# Values estimated by a neural network for possibly hypothetical materials (not simulated directly)

crystal & symmetry & theory & interband ε2 (2 eV) \\
\hline
LaIrAs & I41md & ML-r2SCAN+rVV10 & 17.2 \\
ZrZn$_{4}$ & Imma, no. 74 & ML-r²SCAN & 18.2 \\
Sr$_{6}$Th$_{4}$MgPdAu$_{2}$ & P3, no. 143 & ML-r²SCAN & 14.4 \\
Ti$_{6}$SiMoPd$_{4}$Pt$_{4}$ & P4/mmm, no. 123 & ML-r²SCAN & 24.7 \\
Ho$_{5}$Mg$_{24}$ & I$\bar{4}$3m, no. 217 & ML-r²SCAN & 16.2 \\
CaY$_{3}$S$_{4}$ & Pmmm, no. 47 & ML-r²SCAN & 1.25 \\
Cu$_{3}$Ag & R$\bar{3}$m, no. 166 & ML-r²SCAN & 4.77 \\
La8Pd2Sn & C2/m & ML-r²SCAN & 20.0 \\
Mg$_{24}$V$_{4}$In$_{3}$Mo$_{2}$ & P4/mmm, no. 123 & ML-r²SCAN & 25.9 \\
Eu$_{4}$MnTa$_{3}$O$_{12}$ & Im$\bar{3}$m, no. 229 & ML-r2SCAN+U & 0.69 \\
Hf$_{6}$Zr$_{2}$Fe$_{2}$Ni$_{11}$ & R3m, no. 160 & ML-r²SCAN & 23.7 \\
Hf$_{3}$Al$_{2}$V$_{2}$W$_{4}$C$_{7}$ & P$\bar{6}$m2, no. 187 & ML-r²SCAN & 19.8 \\
BaCo2PdPt4 & R-3m & ML-r²SCAN & 20.9 \\
ZrSc$_{2}$Ru$_{2}$Pt & Pmmn, no. 59 & ML-r²SCAN & 19.6 \\
MoFe$_{3}$Al$_{2}$ & P4/mmm, no. 123 & ML-r²SCAN & 23.2 \\
Cr$_{5}$Rh$_{6}$Pt & Immm, no. 71 & ML-r²SCAN & 30.8 \\